The ML-estimated band gap characteristic of Ca1.82Yb0.18Pb is 0.68 electron volts.
// C2/c Cs0.45Rb0.55GaS2: ML-estimated band gap is 3.69 eV
The ML-estimated Debye temperature of PdNiGe0.94Si0.06, for what it's worth, is 300 K.
The ML-estimated band gap of In13Rb9Se24 lies near 1.88 eV.
Example 2.3. AgAs2Sc has an ML-estimated Debye θ of 290 K.
The ML-estimated energy gap of Ag0.02C0.98 is on the order of 1.78 eV.
Similarly, the ML-estimated highest phonon frequency of HfN0.491C0.491 is 81.0 meV.
A: EuNb0.2Ta0.8O4 has an ML-estimated bandgap of 3.86 eV.
AlLi3Se3 is characterized by a room-temperature ML-estimated band gap of 4.06 eV.
The ML-estimated formation enthalpy of Mo0.84Pt1.16 is -0.21 eV/atom (room temperature).
Ni3Sr7: ML-estimated bulk modulus = 17.1 GPa
Hint: CoGa4O7 has an ML-estimated zero-frequency dielectric constant of 10.